{"formula": "two-layer CaHI", "xc": "ML-r2SCAN+rVV10", "remark": "this method failed a lab check", "W_sep [J/m²]": 0.229}
{"formula": "bilayer TaRuS4", "xc": "ML-r2SCAN+rVV10", "remark": "this method failed a lab check", "W_sep [J/m²]": 0.364}
{"formula": "two-layer Pb2P2Te5", "xc": "ML-r2SCAN+rVV10", "remark": "this method failed a lab check", "W_sep [J/m²]": 0.322}
{"formula": "two-layer ScCuP2Se6", "xc": "ML-r2SCAN+rVV10", "remark": "this method failed a lab check", "W_sep [J/m²]": 0.265}
{"formula": "two-layer ZrTiSe4", "xc": "ML-r2SCAN+rVV10", "remark": "this method failed a lab check", "W_sep [J/m²]": 0.310}
{"formula": "two-layer Ta2CTe2", "xc": "ML-r2SCAN+rVV10", "remark": "this method failed a lab check", "W_sep [J/m²]": 0.379}
{"formula": "two-layer MgAlCl4", "xc": "ML-r2SCAN+rVV10", "remark": "this method failed a lab check", "W_sep [J/m²]": 0.150}
{"formula": "two-layer NbCo2Te3", "xc": "ML-r2SCAN+rVV10", "remark": "this method failed a lab check", "W_sep [J/m²]": 0.346}
{"formula": "two-layer CrAgP2Se6", "xc": "ML-r2SCAN+rVV10", "remark": "this method failed a lab check", "W_sep [J/m²]": 0.262}
{"formula": "two-layer TaFe2Te2", "xc": "ML-r2SCAN+rVV10", "remark": "this method failed a lab check", "W_sep [J/m²]": 0.370}
{"formula": "bilayer ScCBr", "xc": "ML-r2SCAN+rVV10", "remark": "this method failed a lab check", "W_sep [J/m²]": 0.243}
{"formula": "two-layer TaRuTe4", "xc": "ML-r2SCAN+rVV10", "remark": "this method failed a lab check", "W_sep [J/m²]": 0.365}